Properties predicted by machine learning for known or invented materials (not simulated directly)

Crystal	Symmetry	Method	Specific surface energy [J m⁻²]
CdBeSi₂P₄(102)	I4̄, #82	ML-r2SCAN+rVV10	1.03